Estimates for ideal, clean interfaces

crystal & method & remark & interfacial work of separation [J m⁻²] \\
\hline
I4$_{1}$md TaP(103) deposited on P4/mbm Hf$_{3}$Si$_{2}$(110) & ML-estimated r²SCAN+rVV10 & - & 3.67 \\
Fd-3m ZrMo$_{2}$(100) deposited on Pnma SrRuO$_{3}$(100) & ML-estimated r²SCAN+rVV10 & - & 3.76 \\
Tl(0001) on LiAlO2(100) (γ-LiAlO2 structure) & ML-estimated r²SCAN+rVV10 & this method failed a lab check: a work of adhesion's change between two substrates & 0.37 \\
P42/nmc Nb4O5(100) on Fm-3m K2SiF6(110) & ML-estimated r²SCAN+rVV10 & this method failed a lab check: work of separation & 0.62 \\
P-62m CaAgAs(10-10) deposited on Fm-3m MgO(100) & ML-estimated r²SCAN+rVV10 & - & 0.64 \\
Fm-3m PtIn2(111) on R-3m NaErS2(10-14) & ML-estimated r²SCAN+rVV10 & this method failed a lab check: work of separation & 0.74 \\
Fm-3m Pd(100) deposited on Fm-3m Co$_{2}$MnAl(100) & ML-estimated r²SCAN+rVV10 & - & 5.43 \\
Fm-3m LaMg3(111) on Pm-3m CoGa(111) & ML-estimated r²SCAN+rVV10 & - & 3.43 \\
P3$_{1}$21 GeO$_{2}$(10-11) deposited on C2/c LuNbO$_{4}$(010) & ML-estimated r²SCAN+rVV10 & - & 1.27 \\
Pm-3m MgAg(111) deposited on P6$_{3}$/mcm Y$_{5}$Si$_{3}$(0001) & ML-estimated r²SCAN+rVV10 & - & 2.46 \\
Cmcm ZrSi$_{2}$(010) deposited on I-42d AgInTe$_{2}$(110) & ML-estimated r²SCAN+rVV10 & this method failed a lab check: work of separation & 1.71 \\
P-6m2 InSe(0001) deposited on I4/mmm La$_{2}$O$_{2}$Te(101) & ML-estimated r²SCAN+rVV10 & - & 0.37 \\
Pm-3m Ti$_{3}$AlC(111) deposited on Fm-3m Au(110) & ML-estimated r²SCAN+rVV10 & - & 3.67 \\
P-6m2 GaSe(0001) deposited on R-3 CaSnO$_{3}$(0001) & ML-estimated r²SCAN+rVV10 & - & 0.35 \\
Pm-3m TiRu(111) deposited on P-3m1 NiTe$_{2}$(0001) & ML-estimated r²SCAN+rVV10 & - & 2.64 \\
Pnma InSbS$_{3}$(001) deposited on I4/mmm Sr$_{3}$Ti$_{2}$O$_{7}$(001) & ML-estimated r²SCAN+rVV10 & - & 0.41 \\
I4/mmm WSi$_{2}$(110) deposited on Pm-3m TiRu(110) & ML-estimated r²SCAN+rVV10 & - & 4.73 \\
P63/mmc Cd(0001) on P63/mmc Hf2S(0001) & ML-estimated r²SCAN+rVV10 & - & 2.38 \\
Pm-3m YZn(110) deposited on Pm-3m RuAl(100) & ML-estimated r²SCAN+rVV10 & - & 4.97 \\
Cmcm CaTi2O4(001) on Pnma ScAlO3(100) & ML-estimated r²SCAN+rVV10 & this method failed a lab check: work of separation & 1.59 \\
Pm-3m YbIn(111) deposited on Pm-3m TmTl(110) & ML-estimated r²SCAN+rVV10 & - & 1.79 \\
Fddd TiGe$_{2}$(010) deposited on P-3m1 NiTe$_{2}$(0001) & ML-estimated r²SCAN+rVV10 & - & 0.95 \\
rhombohedral RbLaS2 (10-14)/tetragonal PbTiO3 (210) interface & ML-estimated r²SCAN+rVV10 & - & 1.18 \\
Fd-3m YPt2(110) on Pnma CaSnO3(100) & ML-estimated r²SCAN+rVV10 & this method failed a lab check: work of separation & 2.61 \\
K(110) on Sn-ended CaSnO3(010) (orthorhombic perovskite structure) & ML-estimated r²SCAN+rVV10 & this method failed a lab check: a work of adhesion's change between two substrates & 1.31 \\
Pm-3m ThTe(110) deposited on P4/mmm Ba$_{2}$Nb$_{5}$O$_{9}$(001) & ML-estimated r²SCAN+rVV10 & - & 1.65 \\
I4/mmm ZrH2(101) on Fm-3m Au(111) & ML-estimated r²SCAN+rVV10 & - & 2.27 \\
Pm-3m TmTl(111) deposited on Pmmn Cu$_{3}$Al(100) & ML-estimated r²SCAN+rVV10 & - & 2.31 \\
P6$_{3}$/mmc Mg(0001) deposited on R-3m HgIn(01-12) & ML-estimated r²SCAN+rVV10 & - & 1.28 \\
P2$_{1}$/m Pt$_{6}$Si$_{5}$(001) deposited on P2$_{1}$/m Ir$_{4}$Si$_{5}$(100) & ML-estimated r²SCAN+rVV10 & - & 3.54 \\
Fm-3m Na2Te(111) on Pnma BaI2(001) & ML-estimated r²SCAN+rVV10 & - & 0.38 \\
P63/mmc Tm(10-10) on Fm-3m MgS(100) & ML-estimated r²SCAN+rVV10 & this method failed a lab check: work of separation & 1.26 \\